Estimates, from a fitted model

Columns: ML-estimated volume per atom [Å³]; ML-estimated formation enthalpy per atom [eV/at.]; ML-estimated hardness [HV]; ML-estimated Young modulus [GPa]
WSeCl<sub>4</sub> = 27 -0.80 120 18.8
NaAuW2O8 = 12.9 -1.78 549 88
K<sub>1.6</sub>Rb<sub>0.4</sub>Ni<sub>2</sub>S<sub>3</sub>O<sub>12</sub> = 13.0 -1.75 450 74
Nb<sub>2</sub>Br<sub>5</sub> = 25 -1.12 200 40.1
Rb<sub>2</sub>S<sub>4</sub>Pt<sub>2.85</sub>Pd<sub>0.15</sub> = 25 -0.77 180 24.7
Y3AlC = 23 -0.57 598 156
RbAlFeH6 = 11.5 -0.22 310 51
KCs<sub>2</sub>AsO<sub>4</sub> = 21 -1.98 150 32.6